Formula & Symmetry & Theory & Cohesive energy (E$_{coh}$) [eV atom⁻¹] \\
\hline
ZrP$_{2}$O$_{5}$F$_{4}$ & P2$_{1}$/m, No. 11 & ML-r2SCAN+rVV10 & 5.59 \\
Zr$_{2}$Hf$_{2}$SiCO$_{12}$ & Cm, No. 8 & ML-r²SCAN & 7.13 \\
Zn$_{27}$PoS$_{26}$ & P3m1, No. 156 & ML-r²SCAN & 3.14 \\
Ba$_{9}$Sb$_{2}$Te$_{6}$ & Cmcm, No. 63 & ML-r²SCAN & 4.03 \\
PbRb$_{2}$GeCl$_{6}$ & C2/m, No. 12 & ML-r2SCAN+rVV10 & 3.27 \\
SnZr$_{2}$Mg$_{3}$La$_{2}$Se$_{12}$ & P6$_{3}$/mmc, No. 194 & ML-r2SCAN+rVV10 & 4.56 \\
Y3ZrZn4 & P4/mmm & ML-r²SCAN & 3.32 \\
VMo5Rh6 & Immm & ML-r²SCAN & 5.70 \\
AlSiCN & R3m, No. 160 & ML-r²SCAN & 6.02 \\
TaCr4Au & P21/m & ML-r²SCAN & 4.09 \\
HgCu$_{2}$GeSeO$_{3}$ & Cm, No. 8 & ML-r²SCAN & 3.66 \\
WBe$_{2}$O$_{5}$ & P2$_{1}$/c, No. 14 & ML-r²SCAN & 6.32 \\
Al$_{2}$ZrAg$_{7}$ & I4/mmm, No. 139 & ML-r²SCAN & 3.30 \\
InPd$_{9}$Ti$_{2}$ & P4/mmm, No. 123 & ML-r²SCAN & 4.69 \\
YSi$_{2}$Rh$_{3}$ & Pba2, No. 32 & ML-r²SCAN & 6.05 \\
TeO(SeO3) & P42/mmc & ML-r2SCAN+rVV10 & 3.56 \\
Mg3Ag6Rh & P21/m & ML-r²SCAN & 2.90 \\
Zr$_{2}$Na$_{5}$SbTe$_{4}$S$_{4}$ & P2, No. 3 & ML-r²SCAN & 3.78 \\
Ba6SnZnN2 & P-6m2 & ML-r²SCAN & 3.19 \\
In$_{8}$Y$_{3}$N$_{9}$O & I4, No. 79 & ML-r²SCAN & 4.38 \\
Ni$_{3}$MnNb$_{2}$ & P6$_{3}$/mmc, No. 194 & ML-r²SCAN & 5.22 \\
V$_{6}$NiAlTe & I4/mmm, No. 139 & ML-r²SCAN & 4.52 \\
Ir$_{4}$Zn$_{16}$YCe$_{3}$ & Pmma, No. 51 & ML-r²SCAN & 3.26 \\
Co$_{4}$TaZr$_{5}$ & P4/mmm, No. 123 & ML-r²SCAN & 5.74 \\
AuTi$_{2}$La$_{2}$S & P4mm, No. 99 & ML-r2SCAN+rVV10 & 5.17 \\
MoSCl & F-43m, No. 216 & ML-r²SCAN & 4.40 \\
AuMg$_{2}$SbO$_{6}$ & P2$_{1}$/c, No. 14 & ML-r2SCAN+rVV10 & 4.52 \\
VRb$_{3}$Se$_{3}$S & R3m, No. 160 & ML-r2SCAN+rVV10 & 3.60 \\
BiNi$_{2}$Sr & Pmmn, No. 59 & ML-r²SCAN & 3.62 \\
MgGe$_{2}$Se$_{2}$O$_{8}$ & P-1, No. 2 & ML-r2SCAN+rVV10 & 4.47 \\
Al6O3N4 & P31m & ML-r²SCAN & 5.97 \\
LaSbF$_{8}$ & P2$_{1}$/m, No. 11 & ML-r²SCAN & 4.60 \\